# Estimates from a network trained on simulations

1. BaSr4Ca [P4/mmm]: ML-r2SCAN B/G 1.9